At the ML-r2SCAN with HSE06 band edges level, As_S in Zn₃SeS₂ [Cc, monoclinic] (defect formation energy minimized over growth conditions) (remark: further charges may be stable) shows a midgap formation energy of 0.5 eV.